Formula; Symmetry; Method; Remark; Result
Y2Au5Al8Ge2; Cmmm; ML-r2SCAN; -; formation energy with SOC -0.6 eV/atom
TlTiVF6; #15; ML-r2SCAN+U; -; density 4.5 g cm⁻³
Ba2LaGaSe5; #36; ML-r2SCAN+rVV10; -; estimated ∂E_g/∂(ln V) 0.8 eV
Li3AsO4 (trilithium arsenate); #218; ML-r2SCAN shifted to the HSE06 gap; -; photovoltaic efficiency limit of a 0.5 μm film from direct optical transitions 0 %
TeO5; #156; ML-r2SCAN+rVV10 and r2SCAN; -; maximum squared thickness-shear coupling factor 5 %
SrAl2O4 (strontium aluminate); #227; ML-r2SCAN; -; Poisson's ratio ν 0.38
O-terminated diamond(001)/CrP2 interface; -; ML-r2SCAN with HSE06 band edges; this method failed a lab check; barrier height Φ_Bp 2.4 eV
Be2InCr3S8; R-3m; ML-r2SCAN; -; energy separation to the next conduction band of the same spin 0.0 eV